Machine-learning estimates, not calculations

ML-HSE06 predicts that the Mn_Zr-Ti_Zr complex in monoclinic zirconium(IV) oxide (remark: shallow levels aren't counted) has a charge-state transition level (-2/-3) referenced to the VBM of 4.16 eV. surrogate HSE06 predicts that the Al_Hf-Sr_Hf complex in m-hafnium(IV) oxide (remark: shallow levels aren't counted) has an acceptor ionization energy (0/-1) of 0.8 eV.